Machine-learning estimates, not calculations

ML-predicted r²SCAN+rVV10 gives Rh(111) on TiO2(101) (anatase structure) (remark: this method failed a lab check: a work of adhesion's change between two substrates) a work of separation W_sep of 1.2 J/m².